compound  symmetry  method  remark  estimated Eg [eV]
Ba6OSb4  P4/mnc  ML-hybrid DFT (HSE06)  -  0.9
Fr2Nd2Mg2TaCu3Po10  Cm  ML-G0W0 with spin-orbit coupling  4f levels left out  1.0
Se3SiZn  I-42d  ML-hybrid DFT (HSE06)  -  3.0
N2TeZr2  P42/nmc  ML-hybrid DFT (HSE06)  -  0.9
Ba3Ge21In2N32  Fmm2  an ML model of an optimally tuned hybrid with spin-orbit coupling  -  3.7
Na2Ca3(O2)4  C2/m  ML-hybrid DFT (HSE06)  -  4.7
Ag3F4O2  R3  ML-hybrid DFT (HSE06)  -  0.9
Sr2CaH6  Pnma  ML-hybrid DFT (HSE06)  -  4.0
Lu2O20S3Sr3Ta2  C2/c  ML-hybrid DFT (HSE06)  -  5.7
Ag2TeO3  P21/c  ML-hybrid DFT (HSE06)  -  3.2
CS35Ta18  P3m1  ML-G0W0 with spin-orbit coupling  -  0.3
AlHP2O7  P21/c  ML-hybrid DFT (HSE06)  -  8.0
Bi6O2S3Te4  R-3m  ML-hybrid DFT (HSE06)  -  0.7
Ag2F4Mg  Cmmm  ML-hybrid DFT (HSE06)  -  3.0
Cd3H3P  Pnma  ML-hybrid DFT (HSE06)  -  1.6
Na3O12S3V  R3c  ML-hybrid DFT (HSE06)  -  3.3
BaF20Sr3TlY3  Pc  ML-hybrid DFT (HSE06)  -  5.5
Dy3Gd2O12Y3  Ia-3d  ML-hybrid DFT (HSE06)  4f levels left out  5.0
K2PrS4Sb  Cm  ML-hybrid DFT (HSE06)  4f levels left out  2.1
Fe6MoO8  P3m1  ML-hybrid DFT (HSE06)  -  1.5
Au12Mg3Mn5Sc8Sn3  P-1  ML-hybrid DFT (HSE06)  -  0.0
Ga2SiH6C3S9  P1  ML-hybrid DFT (HSE06)  -  3.8
Ca3Ti4Cr4Te8S8  P4/mmm  ML-hybrid DFT (HSE06)  -  0.0
Cu3Mg5Na3Se2Te6  P21  ML-DD-r2SCANH with spin-orbit coupling  -  2.7
Cl6PuRb  P-31c  ML-hybrid DFT (HSE06)  -  2.4
PdRb2SiTe4  I4/mcm  ML-hybrid DFT (HSE06)  -  1.6
Ca3WN3O  C2/c  ML-hybrid DFT (HSE06)  -  1.4
CaCo2O4  P2/m  ML-hybrid DFT (HSE06)  -  3.6
tetrasulfur dinitride (S4N2)  P42nm  ML-hybrid DFT (HSE06)  -  2.2
O37Sn24  P1  ML-hybrid DFT (HSE06)  -  2.1
Be2Si2SbAs3  Pc  ML-DD-RSH-CAM with spin-orbit coupling  -  1.2
lithium sulfide (Li2S)  Fm-3m  ML-GW (G₀W₀@r2SCAN)  -  5.7